Calculated results with some random noise added

[approximate r²SCAN] Si₂N₂O (Cmc2₁, No. 36), arsenic diffusing interstitially, orthorhombic, q = -1: migration barrier (along [0 0 1]) = 0.82 eV
[approximate r²SCAN] BeO (P6₃mc, No. 186), silicon diffusing interstitially, wurtzite, q = +4 (remark: In r2SCAN another form that isn't compact lies up to 0.5 eV below the one that the barrier counts from): migration barrier (within the (0 0 1) plane) = 2.87 eV
[approximate r²SCAN] Cu, hydrogen diffusing interstitially: migration barrier (in all three dimensions) = 0.27 eV
[approximate HSE] WSe₂ (P6₃/mmc, No. 194), ruthenium diffusing interstitially, bulk 2H, q = 0, unpaired electrons: 2: migration barrier (within the (0 0 1) plane) = 0.73 eV
[approximate r²SCAN] Y₂O₃ (Ia3̄, No. 206), lithium diffusing interstitially, bixbyite, q = +1: migration barrier (in all three dimensions) = 0.83 eV
[approximate r²SCAN] C (Fd3̄m, No. 227), silver diffusing interstitially, diamond-cubic, q = 0, unpaired electrons: 3 (remark: If the spin changes on the way, to 1 unpaired electrons, the barrier in r2SCAN could be as low as 4.51 eV; If the spin changes on the way, to 1 unpaired electrons, the barrier in HSE06 could be as low as 4.36 eV): migration barrier (in all three dimensions) = 6.45 eV
[approximate HSE] HfO₂ (P2₁/c, No. 14), tin diffusing interstitially, monoclinic, q = 0: migration barrier (along [1 0 1]) = 2.31 eV
[approximate r²SCAN] YF₃ (Pnma, No. 62), carbon diffusing interstitially, orthorhombic, q = +4: migration barrier (along [0 1 0]) = 2.26 eV
[approximate r²SCAN] TiN, boron diffusing interstitially: migration barrier (in all three dimensions) = 1.05 eV
[approximate HSE] HfSiO₄ (I4₁/amd, No. 141), silver diffusing interstitially, zircon-type, q = 0, unpaired electrons: 1: migration barrier (along [0 0 1]) = 0.38 eV
[approximate r²SCAN] GaAs (F-43m), W migration by the interstitial mechanism, zinc-blende, charge 0 (remark: At the highest saddle the closed shell isn't the lowest electronic state; If the spin changes on the way, to 2 unpaired electrons, the barrier in r2SCAN in the smaller cell could be as low as 1.54 eV): migration barrier (in all three dimensions) = 2.03 eV
[approximate r²SCAN] TiO₂ (P4₂/mnm, No. 136), tin diffusing interstitially, rutile, q = +4: migration barrier (along [1 0 0]) = 1.58 eV
[approximate HSE] CaF₂ (Fm3̄m, No. 225), ruthenium diffusing interstitially, fluorite-type, q = +1, unpaired electrons: 3 (remark: 1 of the search's elastic bands or relaxations gave no result, which could hide a lower path; r2SCAN's barrier changed by -0.36 eV from the smaller supercell to the larger, so it may not be converged in the cell's size): migration barrier (in all three dimensions) = 2.46 eV